ML estimates for possibly hypothetical materials (not first-principles results).

1. orthorhombic AgBiGeTe3 [No. 44]: ML-r2SCAN+rVV10 heat of formation -0.09 eV atom⁻¹
2. hexagonal Pd8Se (30-31) [No. 189]: ML-r2SCAN surface energy σ 1.25 J/m²
3. monoclinic Ga2Se2Te (13-3) [No. 9]: ML-r2SCAN+rVV10 surface energy σ 0.51 J/m²
4. monoclinic ZnV2O6(001) with a tetragonal ZrSiS(001) overlayer: ML-r2SCAN+rVV10 with HSE06 band edges (remark: this method failed a lab check) φBn 0.82 eV
5. amorphous antimony-selenium-sulfur (22 at.% Sb, 53 at.% Se and 25 at.% S): ML-r2SCAN with HSE06's shift (remark: a learned potential made the glass; this method failed a lab check) predicted Tauc bandgap Eg 1.41 eV
6. CaSi4O9 [P-6c2]: ML-r2SCAN orientation-averaged linear expansion coefficient α(300 K) 2.9 ppm/K
7. cubic HfOSe (210) [No. 198], from the bulk band edges: ML-HSE06 ionization energy 6.70 eV
8. ScPd2Ga deposited on InGaAs2(001): ML-r2SCAN specific interfacial energy 0.45 J/m²
9. SnSr on top of amorphous Al2O3: ML-r2SCAN (remark: a learned potential made the glass; this method failed a lab check) gate electrode EWF 3.29 eV
10. Ni3Pa3Se [I4132]: ML-r2SCAN+rVV10 heat of formation -0.61 eV atom⁻¹
11. monoclinic Nb5Se2Te2 [No. 12]: ML-r2SCAN heat of formation -0.60 eV atom⁻¹
12. orthorhombic O6TiVZr (100) [No. 40]: ML-r2SCAN ionization energy 5.59 eV
13. α-Cr, dilute Hf impurity: ML-r2SCAN solution energy E_sol (elemental solute reference) 1.44 eV
14. amorphous S21Se79: ML-r2SCAN+D3 (remark: a learned potential made the glass) form. energy 0.08 eV atom⁻¹
15. ZrZn2 on 3C-SiC(001): ML-r2SCAN specific interfacial energy 1.67 J/m²
16. trigonal B22P3S3Se [No. 164]: ML-HSE06 predicted band-gap energy 3.23 eV
17. LiTiRhSi [F-43m], (331) surface: ML-r2SCAN surface energy σ 2.00 J/m²
18. bilayer AgI: ML-r2SCAN+rVV10 (remark: this method failed a lab check) work of separation W_sep 0.240 J/m²
19. Ba2Rh2Cu [Immm]: ML-r2SCAN modulus of rigidity 19.4 GPa
20. amorphous SiO2/HfO2 with a mixed-oxide dipole layer (75% Li, 25% Ce): ML-r2SCAN (remark: a learned potential made the glass; this method failed a lab check; the HfO2 is largely crystalline) Vth shift -0.840 V
21. cubic TiPtGe(110) with a fcc Al(111) overlayer: ML-r2SCAN+rVV10 with HSE06 band edges (remark: this method failed a lab check) φBn 0.84 eV
22. amorphous Al19.9Zr10.4Ca9.6O60.2: ML-r2SCAN+rVV10 (remark: a learned potential made the glass) elastic modulus (E) 114 GPa
23. triclinic Rh8V [No. 2]: ML-r2SCAN predicted band-gap energy 0.00 eV
24. amorphous Si75Hf25 oxide: ML-r2SCAN (remark: a learned potential made the glass) low-frequency dielectric constant 5.80
25. Yb7Pr7TaCu2S25 [Cmmm], (112) surface: an ML model of the study of adsorption in HSE06+D4 (starting from r2SCAN's structures) ΔE_ads of H (HSE06-D4) -0.96 eV
26. Ti2RuBi [P4/nmm]: ML-r2SCAN heat of formation -0.39 eV atom⁻¹
27. Li4Ti6Mn5Co5 [P1]: ML-r2SCAN bare plasma frequency ωpl 1.74 eV
28. monoclinic IrTaZn2 [No. 13]: ML-r2SCAN intrinsic resistivity at 300 K 33.7 μΩ·cm
29. tetragonal BaCoSi [No. 129]: ML-PBEsol intrinsic resistivity at 300 K 29.3 μΩ·cm
30. amorphous Ge23.7Ga6.2Si4.5O65.6: ML-r2SCAN (remark: a learned potential made the glass) low-frequency dielectric constant 6.16
31. TiS [Pmmn]: ML-r2SCAN+rVV10 modulus of rigidity 79 GPa